These calculated values have been blurred a little, so none is exact

approximate HSE06 run on polar orthorhombic HfO2, nearest-neighbour pair of the Mg-on-Hf substitution and C on the O sublattice finished: stabilization energy of the pair in C_O(-2) + Mg_Hf(-2) → C_O–Mg_Hf(-4) = -1.48 eV